Predictions of a model fitted to DFT for possibly hypothetical materials (not calculations):

When Cu2As9Pb6Au (P4/mmm) is calculated with ML-r2SCAN+rVV10, the F_vib including zero-point energy at 600 K is -234 meV/atom.

We ran ML-r²SCAN on CaTiNi2Bi2 (I-42d, No. 122) and found that its F_vib including zero-point energy at 600 K is -167 meV/atom.

We ran ML-r²SCAN on Mg2Ga2O3 (P2_1/m, No. 11) and found that its F_vib including zero-point energy at 600 K is -60 meV/atom.

When ZrAl4 (I4/mmm, No. 139) is calculated with ML-r²SCAN, the F_vib including zero-point energy at 600 K is -100 meV/atom.

When Sn2Bi2Te5 (P-3m1, No. 164) is calculated with ML-r2SCAN+rVV10, the F_vib including zero-point energy at 600 K is -267 meV/atom.

We ran ML-r²SCAN on CaCo2Ge2 (I4/mmm, No. 139) and found that its F_vib including zero-point energy at 600 K is -129 meV/atom.

We ran ML-r²SCAN on FePdOI (P4/nmm) and found that its F_vib including zero-point energy at 600 K is -158 meV/atom.

When Ra4SnTe4Se2 (P43212) is calculated with ML-r2SCAN+rVV10, the F_vib including zero-point energy at 600 K is -271 meV/atom.